Machine-learning estimates, not calculations

With surrogate HSE06, we obtain for the (K(Al)–Y(Al)) defect complex in alpha-Al2O3 (remark: shallow levels aren't counted) a (−/2−) CTL above the VBM of 2.04 eV.

Calculations on interstitial S (S(i)) diffusion in ZrSiO4 in I41/amd, no. 141 (zircon-type, charge state +2) with ML-estimated r2SCAN yield a migration barrier of 1.4 eV.

Calculations on the (Cu(Hf)–Cu(i)) defect complex in monoclinic HfO2 in P21/c, no. 14 with ML-estimated HSE06 (remark: shallow levels aren't counted) yield a (2−/4−) CTL above the VBM of 5.58 eV.

Calculations on the (F(O)–Li(i)) defect complex in A-La2O3 with ML-predicted HSE06 yield an association energy for Fermi level at the conduction band minimum (isolated defects minus complex) of 0.3 eV.